Surrogate-model predictions for materials that may not exist (not first-principles results):

ML-hybrid DFT (HSE06) run on SrMn₂F₆ in #136 finished: high-frequency dielectric constant ε∞ = 2.11
ML-DFT (r2SCAN) run on SrCaHf2O6 in Cmcm finished: high-frequency dielectric constant ε∞ = 4.06
ML-hybrid DFT (HSE06) run on Ba3CaTi2Te2O14 in P4/m finished: high-frequency dielectric constant ε∞ = 4.32
ML-hybrid DFT (HSE06) run on IrSI in #156 finished: high-frequency dielectric constant ε∞ = 9.4
ML-DFT (r2SCAN) run on HfOS in #198 finished: r2SCAN electronic dielectric constant = 6.46
ML-DFT (r2SCAN) run on Zn₃CdGaCu₂AsS₅ in #14 finished: r2SCAN electronic dielectric constant = 7.61
ML-HSEsol run on BaMg3Te2Se2 in P-43m finished: high-frequency dielectric constant ε∞ = 4.68
ML-hybrid DFT (HSE06) run on Ge3F8 in P21/c finished: high-frequency dielectric constant ε∞ = 2.61